Surrogate-model predictions

At the ML-predicted r2SCAN+rVV10 level, tetragonal FeNi(001)/hexagonal PdTe(10-11) shows a work of separation of 2.46 J/m².

According to ML-predicted r2SCAN+rVV10, tetragonal Mo5Si3(101)/trigonal Ta2C(01-11) has a work of separation of 4.48 J/m².

According to ML-predicted r2SCAN+rVV10, cubic CoSi2(111)/hexagonal WC(10-11) has a work of separation of 3.66 J/m².

According to ML-predicted r2SCAN+rVV10, orthorhombic TiGe2(010)/tetragonal FeGa3(001) (remark: this method failed a lab check: work of separation) has a work of separation of 2.29 J/m².